{"compound": "Bi1 Ca3 Pd12", "space_group": "#123", "method": "ML-DFT-r2SCAN", "ħω_p [eV]": 3.09}
{"compound": "Ba4Ra2Cu2Ag2Sb4P", "space_group": "R-3m", "method": "ML-r2SCAN+rVV10", "ħω_p [eV]": 1.32}
{"compound": "Ni1 Rh1 Y6", "space_group": "#26", "method": "ML-DFT-r2SCAN", "ħω_p [eV]": 1.49}
{"compound": "Sc4RhCu2In", "space_group": "R-3m", "method": "ML-DFT-r2SCAN", "ħω_p [eV]": 3.79}